Estimates from a network trained on simulations (not simulated directly)

[ML-r2SCAN] ScZrN₂ (P6₃/mmc, #194), (10-14) face: surface energy = 2.04 J/m²
[ML-r2SCAN] Rh₆Zn₂B (Fm-3m, #225), (210) face: surface energy = 2.05 J/m²
[ML-r2SCAN] LaZn2AsN (Cmcm), (010) surface: surface energy = 0.69 J/m²
[ML-r2SCAN] ZnGeSiO₅ (C2/c, #15), (110) face: surface energy = 1.03 J/m²